Estimated by a model fitted to DFT

## hexagonal Tc(10-10)/monoclinic MgV₂O₆(001)
ML-predicted r2SCAN+rVV10 results
remark: this method failed a lab check: work of separation
W_sep: 1.7 J/m2

## monoclinic MgV₂O₆(001)/monoclinic HfO₂(10-1)
ML-predicted r2SCAN+rVV10 results
W_sep: 1.82 J/m2

## face-centered cubic Au(110)/tetragonal Ba₂CaWO₆(110)
ML-predicted r2SCAN+rVV10 results
remark: this method failed a lab check: work of separation
W_sep: 1.09 J/m2

## bct In(110)/orthorhombic Ba₂ZnAs₂(010)
ML-predicted r2SCAN+rVV10 results
remark: this method failed a lab check: work of separation
W_sep: 0.84 J/m2

## monoclinic TaTe₂(20-1)/cubic CeO₂(111)
ML-predicted r2SCAN+rVV10 results
remark: this method failed a lab check: work of separation
W_sep: 0.45 J/m2

## Fm-3m Cs2PtCl6(100) on R-3c TeO3(01-12)
ML-predicted r2SCAN+rVV10 results
W_sep: 0.39 J/m2

## tetragonal BaTe₃(100)/antifluorite K₂Te(110)
ML-predicted r2SCAN+rVV10 results
W_sep: 0.45 J/m2

## Hf(0001)/B-terminated HfB₂(0001) interface
ML-predicted r2SCAN+rVV10 results
remark: this method has passed no lab check, and failed one on pairs that react
W_sep: 7.71 J/m2